# Estimates from a network trained on simulations for possibly hypothetical materials

ML-r2SCAN+U gives FeTi$_{4}$(PO$_{4}$)$_{6}$ [P-1] (absolute temperature 300 K) a lattice thermal conductivity of 2.25 W/(m K).

ML-r2SCAN+rVV10 shifted to the HSE06 gap predicts that C4H16As2N2O8 [P21/c] has a predicted onset above band gap of 0.274 eV.